At the ML-DFT-HSE06 level, ZnAgCsO₂ in Cmme shows a predicted energy gap of 3.07 eV.
At the ML-DFT-HSE06 level, Th₂HfGe₂Te₂S in Im3̄ shows a predicted energy gap of 0.00 eV.
According to ML-DFT-HSE06, Er₂C₂Sn in C2/c (remark: 4f levels left out) has a predicted energy gap of 0.00 eV.
At the ML-DFT-HSE06 level, ZrRb₂I₅Br in I4mm shows a predicted energy gap of 2.41 eV.
At the ML-DFT-HSE06 level, KEuS₂O₈ in P4̄n2 shows a predicted energy gap of 2.75 eV.
At the ML-DFT-HSE06 level, SrSb2Xe5F22 in Fmmm shows a predicted energy gap of 4.56 eV.
At the ML-DFT-HSE06 level, Zr₄GaN₃ in P6₃/mmc shows a predicted energy gap of 0.00 eV.
At the ML-DFT-HSE06 level, CeSi15F64 in P-43m shows a predicted energy gap of 3.78 eV.
According to ML-DFT-HSE06, Cu₃Ga₃Be₆Si₆N₁₆ in Pc has a predicted energy gap of 3.86 eV.
At the ML-DFT-HSE06 level, Au₂Pt₁₀Bi₃Li₅O₂₀ in P4/nmm shows a predicted energy gap of 0.93 eV.
At the ML-DFT-HSE06 level, Sc₃BiO₆ in Cmmm shows a predicted energy gap of 3.22 eV.
At the ML-DFT-HSE06 level, MoTl₂NaF₆ in Fm3̄m shows a predicted energy gap of 2.97 eV.
At the ML-DD-r2SCANH with spin-orbit coupling level, TaAgCs₂S₄ in Fddd shows a predicted energy gap of 4.59 eV.
According to ML-DFT-HSE06, Sr₂CaP₂O₈ in R3̄m has a predicted energy gap of 7.45 eV.
According to ML-DFT-HSE06, KH₃F₄ in P321 has a predicted energy gap of 9.89 eV.
According to ML-DFT-HSE06, Si10H10Cl2N2 in P-1 has a predicted energy gap of 2.87 eV.
At the ML-DFT-HSE06 level, W₂Fe₂Al₃O₁₃ in P3 shows a predicted energy gap of 1.38 eV.
At the ML-DFT-HSE06 level, AlGaH₄TeSBrCl₅ in P1 shows a predicted energy gap of 4.53 eV.
According to ML-HSE06+D3, Bi₇Fe₈AlP₁₆Se₄₈ in C2 has a predicted energy gap of 1.69 eV.
According to ML-DFT-HSE06, SrBa₂Po₂S in P3m1 has a predicted energy gap of 2.00 eV.
At the ML-DFT-HSE06 level, Au₃KGeS₄ in C2/c shows a predicted energy gap of 2.40 eV.
At the ML-evGW0 level, Zr2MoO6 in P21/c shows a predicted energy gap of 1.31 eV.
At the ML-DFT-HSE06 level, ordered Al₀.₅In₀.₅Sn₀.₅Ge₀.₅SbSe in P6₃mc shows a predicted energy gap of 0.61 eV.
At the ML-GW (G0W0@r2SCAN) level, BaMnMg₂S₄ in P6₃ shows a predicted energy gap of 3.94 eV.